Surrogate-model predictions for known or invented materials:

non-crystalline 43.5GeO2–26.9ZrO2–25.9TeO2–3.6Al2O3 (mol%) by ML-r2SCAN+rVV10 (remark: a learned potential made the glass) → Young's modulus 68 GPa
non-crystalline Ge32P46Ag22 by ML-r2SCAN+rVV10 (remark: a learned potential made the glass) → Young's modulus 64 GPa
amorphous Si68Fe29Ge3 oxide by ML-r2SCAN+rVV10 (remark: a learned potential made the glass) → Young's modulus 62 GPa
non-crystalline Ta48S39Te13 by ML-r2SCAN+rVV10 (remark: a learned potential made the glass) → Young's modulus 85 GPa